Machine-learning estimates, not calculations

cubic RuAl(100) grown on cubic ZrO2(111); ML-estimated r2SCAN+rVV10 (remark: this method failed a lab check: work of separation); interface separation energy: 2.15 J/m^2
P4/mbm Ta3B2(100) on Fm-3m RbF(100); ML-estimated r2SCAN+rVV10 (remark: this method failed a lab check: work of separation); interface separation energy: 0.69 J/m^2
Sr(111)/B-ended MgB2(0001) stack; ML-estimated r2SCAN+rVV10 (remark: this method has passed no lab check, and failed one on pairs that react); work of interfacial separation per unit area: 3.09 J/m^2
I-43m Pd16S7(110) on Pm-3m Cu3Au(110); ML-estimated r2SCAN+rVV10; interface separation energy: 3.03 J/m^2